Surrogate-model predictions

Task: estimate the estimated HSE06 result for the first-neighbour pair formed by the Sr_Hf substitutional defect and W substituting for Hf in o-HfO2 in Pca21.
Answer: complex binding energy with E_F at the host's own trapped hole's level -0.24 eV